Output of a DFT surrogate for possibly hypothetical materials (not first-principles results):

We ran ML-r2SCAN meta-GGA on Tl and Si on each other's sites in TlSi9 in R-3m (charge: 0) and found that its total energy change on exchanging the positions of two nearby atoms is 1.78 eV.
When amorphous Ni54B35La11 is calculated with ML-r2SCAN meta-GGA (remark: a learned potential made the glass), the formation energy E_f is -0.26 eV per atom.
When Hf7PdO16 in P1 is calculated with ML-r2SCAN meta-GGA, the estimated energy band gap is 1.84 eV.
When Fe7La3B2(10-11) surface in R-3m is calculated with ML-r2SCAN meta-GGA, the WF is 2.63 eV.
We ran ML-r2SCAN meta-GGA on the (211) surface of Li7Si6BiSe11 in Pm-3m (from the bulk band edges) and found that its VBM depth below vacuum is 4.74 eV.
We ran ML-r2SCAN meta-GGA on SnLa2O5(11-1) surface in C2/c (from the bulk band edges) and found that its VBM depth below vacuum is 5.69 eV.
When ScIn3 on InAlAs2(001) is calculated with ML-r2SCAN meta-GGA, the interface energy E_int is 0.23 J m⁻².
When the (101) surface of Ba(OH)I in Pnma (from the bulk band edges) is calculated with ML-r2SCAN meta-GGA, the VBM depth below vacuum is 6.06 eV.
When Ga5Fe2Ti2Zr2(100) surface in P2/m is calculated with an ML model of the study of adsorption in HSE06 (starting from r2SCAN's structures), the HSE06 ΔE_ads(H) is -0.85 eV.
When yttrium in ruthenium at 500 K is calculated with ML-r2SCAN meta-GGA, the GB segregation free energy is -1.14 eV.
We ran ML-DFT (PBEsol) on the (201) surface of SnWO4 in P213 and found that its VBM depth below vacuum is 6.43 eV.
When MgP2 in P41212 is calculated with ML-r2SCAN meta-GGA, the incompressibility is 55 GPa.
We ran ML-r2SCAN+rVV10 on the (010) surface of Te3H3BrCl2 in Cc and found that its E_surf is 0.19 J m⁻².
We ran ML-r2SCAN meta-GGA on the neutral V_Si defect in Y2CaSi3O10 in P21/m (Si-rich) and found that its ΔEf is 12.99 eV.
When Mo5VC4(121) surface in P4/m is calculated with ML-r2SCAN meta-GGA, the WF is 4.36 eV.
When Cd2BeO3(11-2) surface in C2/m is calculated with ML-r2SCAN meta-GGA, the VBM depth below vacuum is 5.44 eV.
When Mn and Nb on each other's sites in NbMnP2O6 in P-1 (charge: 0) is calculated with ML-r2SCAN+U, the total energy change on exchanging the positions of two nearby atoms is 1.53 eV.
When VK4S4(001) surface in P42/nmc is calculated with ML-r2SCAN+rVV10, the VBM depth below vacuum is 2.39 eV.
We ran ML-HSE06 hybrid DFT on the Sm_Cd defect in CdSe in F-43m (remark: further charges may be stable; 4f levels left out) and found that its (+1/0) donor level above the valence band is 1.51 eV.
We ran ML-r2SCAN+rVV10 with HSE06 band edges on N on S's site in InSb2S4Cl in C2/m (in the growth that favours it most) (remark: further charges may be stable) and found that its formation energy for EF in the middle of the band gap is 2.19 eV.
When AlSb/InAsSb (Sb fraction 0.0625) on InP(110) is calculated with ML-HSE06 + spin-orbit coupling (remark: this method failed a lab check), the valence band offset (AlSb relative to InAs0.9375Sb0.0625) is 0.21 eV.
When glassy Si19.5Zr5.8Al5.5Ti3.4O65.8 is calculated with ML-r2SCAN meta-GGA (remark: a learned potential made the glass), the ε(0) is 6.94.
When glassy Zn15.6Ge10.6W9.2O64.5 is calculated with ML-r2SCAN+rVV10 (remark: a learned potential made the glass), the mass density (ρ) is 5.43 g/cm³.
We ran ML-r2SCAN with HSE06 band edges on the interface between AuCu3 and 6H-SiC(000-1) (remark: this method failed a lab check) and found that its ΦBn is 1.15 eV.
We ran ML-r2SCAN meta-GGA on NiCuAs2 in P-3m1 and found that its formation enthalpy is -0.14 eV per atom.
We ran ML-HSE06 hybrid DFT on SnCs3AsTe2 in C2/c and found that its estimated energy band gap is 1.80 eV.
When amorphous Ga57Zn26Sn17 oxide is calculated with ML-r2SCAN meta-GGA (remark: a learned potential made the glass), the ε(0) is 12.6.
When the (21-30) surface of Y3AlVS7 in P63 (from the bulk band edges) is calculated with ML-r2SCAN meta-GGA, the VBM depth below vacuum is 3.95 eV.
We ran ML-r2SCAN meta-GGA on Ge and Sr on each other's sites in SrGeV2O8 in C2/m (charge: 0) and found that its total energy change on exchanging the positions of two nearby atoms is 5.31 eV.
When Al2InGa3As6 in P-4m2 is calculated with ML-GW (G0W0 from r2SCAN), the estimated energy band gap is 1.71 eV.
When WGe2 on 3C-SiC(110) is calculated with ML-r2SCAN with HSE06 band edges (remark: this method failed a lab check), the ΦBn is 0.54 eV.
We ran ML-r2SCAN with HSE06 band edges on S on O's site in Li6Hf2O7 in C2/c (remark: further charges may be stable) and found that its (+1/0) donor level above the valence band is 1.22 eV.